MgCuZn intermetallic [No. 216]; ML-DFT (r2SCAN); average linear thermal expansion coefficient at 300 K: 18.5 ppm/°C
BaCaSiO4 [P3m1]; ML-r2SCAN, quasi-harmonic to first order; r²SCAN orientation-averaged coefficient of linear thermal expansion at 300 K: 12.5 ppm/°C
V3Ni12Zn [P4/mmm]; ML-r2SCAN, quasi-harmonic to first order; r²SCAN orientation-averaged coefficient of linear thermal expansion at 300 K: 10.1 ppm/°C
MgRh2Ga5 intermetallic [No. 71]; ML-r2SCAN, quasi-harmonic to first order; r²SCAN orientation-averaged coefficient of linear thermal expansion at 300 K: 14.2 ppm/°C
K2Al2O(OH)6 [No. 41]; ML-r2SCAN, quasi-harmonic to first order; r²SCAN orientation-averaged coefficient of linear thermal expansion at 300 K: 24.8 ppm/°C
ordered Mo1.5W0.5C [No. 47]; ML-DFT (r2SCAN); average linear thermal expansion coefficient at 300 K: 5.6 ppm/°C
CaAl2CdTe7 (calcium aluminum cadmium telluride) [No. 5]; ML-r2SCAN, quasi-harmonic to first order; r²SCAN orientation-averaged coefficient of linear thermal expansion at 300 K: 13.7 ppm/°C
LaIrO3 (lanthanum iridium oxide) [No. 14]; ML-r2SCAN+U; average linear thermal expansion coefficient at 300 K: 6.4 ppm/°C
BeHfBaO4 (beryllium hafnium barium oxide) [No. 24]; ML-r2SCAN, quasi-harmonic to first order; r²SCAN orientation-averaged coefficient of linear thermal expansion at 300 K: 9.1 ppm/°C
Ti7In5 [C2/m]; ML-r2SCAN, quasi-harmonic to first order; r²SCAN orientation-averaged coefficient of linear thermal expansion at 300 K: 11.2 ppm/°C
AgCuCoGeTe4 [No. 148]; ML-r2SCAN+rVV10, quasi-harmonic to first order; r²SCAN orientation-averaged coefficient of linear thermal expansion at 300 K: 12.0 ppm/°C
Hf3GaCuMo6 [Pmmm]; ML-r2SCAN, quasi-harmonic to first order; r²SCAN orientation-averaged coefficient of linear thermal expansion at 300 K: 6.8 ppm/°C
LaP5O14 [No. 91]; ML-r2SCAN, quasi-harmonic to first order; r²SCAN orientation-averaged coefficient of linear thermal expansion at 300 K: 4.9 ppm/°C
La2PtGe3 [Pmm2]; ML-DFT (r2SCAN); average linear thermal expansion coefficient at 300 K: 11.1 ppm/°C
Zr2Ga4C5 (zirconium gallium carbide) [No. 166]; ML-r2SCAN, quasi-harmonic to first order; r²SCAN orientation-averaged coefficient of linear thermal expansion at 300 K: 7.0 ppm/°C
Ni5Au3 intermetallic [No. 65]; ML-DFT (r2SCAN); average linear thermal expansion coefficient at 300 K: 14.6 ppm/°C
CaBiO2Br [I4mm]; ML-r2SCAN+rVV10, quasi-harmonic to first order; r²SCAN orientation-averaged coefficient of linear thermal expansion at 300 K: 17.6 ppm/°C
Ba2Bi2O2Se3 [No. 12]; ML-r2SCAN+rVV10, quasi-harmonic to first order; r²SCAN orientation-averaged coefficient of linear thermal expansion at 300 K: 15.3 ppm/°C
AgCu2PO4 [No. 4]; ML-DFT (r2SCAN); average linear thermal expansion coefficient at 300 K: 13.4 ppm/°C
Au2Ni intermetallic [No. 189]; ML-r2SCAN, quasi-harmonic to first order; r²SCAN orientation-averaged coefficient of linear thermal expansion at 300 K: 16.9 ppm/°C
Ta3N2 (tantalum nitride) [No. 127]; ML-DFT (r2SCAN); average linear thermal expansion coefficient at 300 K: 5.3 ppm/°C
PbCaO3 (lead calcium oxide) [No. 161]; ML-r2SCAN, quasi-harmonic to first order; r²SCAN orientation-averaged coefficient of linear thermal expansion at 300 K: 8.4 ppm/°C
Ru2TiIn intermetallic [No. 139]; ML-r2SCAN, quasi-harmonic to first order; r²SCAN orientation-averaged coefficient of linear thermal expansion at 300 K: 8.6 ppm/°C
Ca2Y3Mg2Au3 [Pm-3m]; ML-r2SCAN, quasi-harmonic to first order; r²SCAN orientation-averaged coefficient of linear thermal expansion at 300 K: 14.8 ppm/°C